# Estimates from a network trained on simulations

Rh2ZrSi in Pnma, (121) surface by ML-r2SCAN → surface formation energy 2.1 J m-2
Ti3O3N2 in Cm, Mn-for-Ti substitution (MnTi) by ML-HSE06 (remark: further charges may be stable) → charge-state transition level (1+/0) referenced to the VBM 0.8 eV